bilayer AlSe by ML-r2SCAN+rVV10 (remark: this method failed a lab check) → W_sep 0.224 J m-2
VSCl (space group C2/m, monoclinic), (111) surface plane by ML-r2SCAN+rVV10 → surface energy per unit area 0.28 J m-2
FeGa2Al (space group Cmmm), Cl on Al's site, in the growth that favours it most by ML-r2SCAN with HSE06 band edges (remark: further charges may be stable) → defect formation energy at mid-gap 2.11 eV
amorphous Zr–C–N–H (25 at.% Zr, 57 at.% C, 11 at.% N and 7 at.% H, 2.925 g/cc) by ML-r2SCAN+rVV10 (remark: a learned potential made the glass) → formation energy -0.10 eV atom⁻¹
silver bismuth selenide (space group Pca21, orthorhombic), (010) surface plane by ML-r2SCAN+rVV10 → E_vac − E_VBM 5.40 eV
Ti2RuO6 (space group P21, monoclinic) by ML-r2SCAN+U → ΔEf -2.61 eV atom⁻¹
Pd with Sb in solid solution (850 K) by ML-r²SCAN → Gibbs energy of GB segregation -0.34 eV
amorphous NbPNaOx (Nb:P:Na = 63:20:17) by ML-r²SCAN (remark: a learned potential made the glass) → total dielectric constant (electronic + ionic) 16.0